Compound  Space group  Theory  Remark  Highest zone-center phonon [cm⁻¹]
RhCuIn3Zn16Zr3  No. 216  ML-r²SCAN  without LO-TO splitting  268
Y2BaSi2S8  No. 9  ML-r²SCAN  without LO-TO splitting  577
Ta2Ag3K3S8  No. 15  ML-r2SCAN+rVV10  without LO-TO splitting  435
ZrPSeO6  No. 4  ML-r²SCAN  without LO-TO splitting  1165
Ba8Cs7As12P7  No. 162  ML-r2SCAN+rVV10  without LO-TO splitting  484
βII-lithium orthovanadate  -  ML-r²SCAN  without LO-TO splitting  857
Bi2Na4KSb3Te10  No. 148  ML-r2SCAN+rVV10  without LO-TO splitting  175
CaBa2GeSe4  No. 10  ML-r2SCAN+rVV10  without LO-TO splitting  206
Cd2Na2SiS5  No. 4  ML-r²SCAN  without LO-TO splitting  549
Rb3BiWS6  P-1  ML-r2SCAN+rVV10  without LO-TO splitting  444
Cs2SeI6  No. 225  ML-r2SCAN+rVV10  without LO-TO splitting  167
IrCoZnO4  No. 74  ML-r2SCAN+U  without LO-TO splitting  658
KAuCl4 (potassium gold(III) chloride)  No. 15  ML-r2SCAN+rVV10  without LO-TO splitting  351
Al2MgSiN4  No. 31  ML-r²SCAN  without LO-TO splitting  886
Al2CaCl8  No. 142  ML-r2SCAN+rVV10  without LO-TO splitting  549
Sr18Sb2AsP9  No. 1  ML-r2SCAN+rVV10  without LO-TO splitting  264